Rough figures, taken from calculations and perturbed at random.

The table lists the approximate DFT (r2SCAN) solute segregation energy ΔE_seg referenced to a bulk-like site in Si for Na in an interfacial interstitial site of the Si0.75Ge0.25/Si(110) heterostructure (incorporated dose: 0.6x10^14 at/cm2) (remark: the alloy is an ordered stand-in) as about -0.17 eV.
For a system consisting of an Al vacancy defect (Vac_Al) in corundum (Al2O3) (remark: v_Al can rearrange into a lower defect), the approximate hybrid DFT (HSE06) charge-state transition level (-2/-3) referenced to the VBM is 2.09 eV.
What does approximate DFT (r2SCAN) give for the segregation energy at the most favourable site of Al with C in solid solution (850 K)? -0.80 eV.
The short answer is that the approximate hybrid DFT (HSE06) segregation energy from bulk GaAs for a substitutional Fe impurity (Al or Ga site) at the Al0.5Ga0.5As/GaAs(001) interface (incorporated dose: 1.56x10^14 at/cm2) is about 0.04 eV.
Question: For monolayer tin monoxide on an AuIn2 (111) electrode (remark: this method failed a lab check: a barrier's change between two contacts, against spectra), what is the φBn in approximate r²SCAN+rVV10 with HSE06 band edges? Answer: 1.64 eV.
With the approximate DFT (r2SCAN) functional, the highest saddle-point energy for solute jumps for Pt migration by the vacancy mechanism in TiSi2 (Fddd, C54, on Ti's site, paired with a vacancy of Ti) works out to 1.8 eV.
